# Properties predicted by machine learning for possibly hypothetical materials (not simulated directly)

Calculations on a-Ta0.8Al0.2O2.3 on a GaN substrate with ML-r2SCAN with hybrid band edges (remark: a learned potential made the glass; this method failed a lab check) yield an electron tunneling barrier of 1.46 eV.
With ML-r2SCAN, quasi-harmonic to first order, we obtain for YSc3Rh4 (space group R-3m) an average linear CTE at 300 K (r2SCAN) of 9.7 ppm/°C.
Calculations on the U3Zr2N4 (01-12) surface (space group R-3m) with ML-r2SCAN yield an E_vac − EF of 2.67 eV.
Calculations on Ti3SnPb2O12 (space group P-1) with ML-r2SCAN yield an electronic part of the relative permittivity (εel) of 6.13.
With ML-r2SCAN+rVV10, we obtain for CrSiSb4MoOs2O15 (space group R3m) a plasma energy of 0.76 eV.
With an ML model of a learned potential, we obtain for a-Al0.73Si0.19Ta0.08O1.68 a density (d) of 3.31 g/cm3.
With ML-r2SCAN, we obtain for CsTa(AsO4)2 (space group C2/m) a predicted energy gap of 3.73 eV.
Calculations on Pnma Ni2Si(101) on C2/m Al2O3(100) with ML-r2SCAN+rVV10 (remark: this method failed a lab check) yield an ideal work of separation of 0.75 J m-2.